Machine-learning estimates, not calculations

a film of NbGe₂(0001) on LiPb(101̄1) was studied in ML-r²SCAN+rVV10, where its ideal work of separation (W_sep) equals 1.55 J m⁻².
a film of Ca(111) on YCu₅(101̄0) was studied in ML-r²SCAN+rVV10, where its ideal work of separation (W_sep) equals 2.02 J m⁻².
a film of ZnSe(110) on CuInS₂(101) was studied in ML-r²SCAN+rVV10, where its ideal work of separation (W_sep) equals 0.41 J m⁻².
Within ML-r²SCAN+rVV10, a film of PtCoO₂(0001) on Ti₃AlC(111) is found to have an ideal work of separation (W_sep) of 7.23 J m⁻².
a film of W₅Si₃(110) on Cu₂SnTe₃(010) was studied in ML-r²SCAN+rVV10, where its ideal work of separation (W_sep) equals 2.16 J m⁻².
a film of Na(110) on SnSb₂Te₄(0001) was studied in ML-r²SCAN+rVV10 (remark: this method failed a lab check: work of separation), where its ideal work of separation (W_sep) equals 0.9 J m⁻².
a film of NiSi(011) on Ag₂F(011̄1) was studied in ML-r²SCAN+rVV10, where its ideal work of separation (W_sep) equals 2.22 J m⁻².
Within ML-r²SCAN+rVV10, F-43m GaAs(100) on P4/nmm AgLaOS(102) is found to have an ideal work of separation (W_sep) of 1 J m⁻².
Within ML-r²SCAN+rVV10, P63/mcm Zr5Ge3(0001) on P63mc CdBr2(0001) [4H polytype] (remark: this method failed a lab check: work of separation) is found to have an ideal work of separation (W_sep) of 0.98 J m⁻².
R3c Ag3AsS3(11-20) on R3m KBrO3(11-20) was studied in ML-r²SCAN+rVV10, where its ideal work of separation (W_sep) equals 0.45 J m⁻².
a film of tetragonal GeO₂(101) on Ca₂SiO₄(110) was studied in ML-r²SCAN+rVV10, where its ideal work of separation (W_sep) equals 0.64 J m⁻².
Within ML-r²SCAN+rVV10, a film of Cs₂SnCl₆(110) on cubic SrZrO₃(110) is found to have an ideal work of separation (W_sep) of 0.33 J m⁻².
a film of Ba₂NF(101̄4) on MoSe₂(0001) was studied in ML-r²SCAN+rVV10, where its ideal work of separation (W_sep) equals 0.54 J m⁻².
Within ML-r²SCAN+rVV10, a film of LaPt₂(100) on ScSb(100) is found to have an ideal work of separation (W_sep) of 1.79 J m⁻².
Within ML-r²SCAN+rVV10, Pm-3m MgAg(110) on P4132 Nb3Al2C(110) is found to have an ideal work of separation (W_sep) of 2.32 J m⁻².
Within ML-r²SCAN+rVV10, the interface between Zr(0001) and LaB₆(111) (remark: this method has passed no lab check, and failed one on pairs that react) is found to have a separation work of 3.04 J m⁻².
Within ML-r²SCAN+rVV10, a film of Pd₂₀Te₇(011̄2) on YSe(100) is found to have an ideal work of separation (W_sep) of 2.14 J m⁻².
a film of Y₅Ge₃(101̄0) on YZn(110) was studied in ML-r²SCAN+rVV10, where its ideal work of separation (W_sep) equals 2.48 J m⁻².
Within ML-r²SCAN+rVV10, a film of SnF₄(001) on CuScO₂(112̄2) is found to have an ideal work of separation (W_sep) of 1.25 J m⁻².
a film of BaPd(010) on Ta₃AlC₂(0001) was studied in ML-r²SCAN+rVV10, where its ideal work of separation (W_sep) equals 1.44 J m⁻².
Within ML-r²SCAN+rVV10, the interface between Zr(0001) and LaAlO₃(101̄0) (remark: this method failed a lab check: a work of adhesion's change between two substrates) is found to have a separation work of 2.47 J m⁻².
Cu(001) on Nb2C(01−11) (anti-CdI2 structure) was studied in ML-r²SCAN+rVV10 (remark: this method has passed no lab check, and failed one on pairs that react), where its separation work equals 3.28 J m⁻².
Within ML-r²SCAN+rVV10, a film of rhombohedral LaAlO₃(0001) on GdAlO₃(110) is found to have an ideal work of separation (W_sep) of 4.42 J m⁻².
Within ML-r²SCAN+rVV10, a film of PrNbO₄(221̄) on SmSI(0001) is found to have an ideal work of separation (W_sep) of 0.44 J m⁻².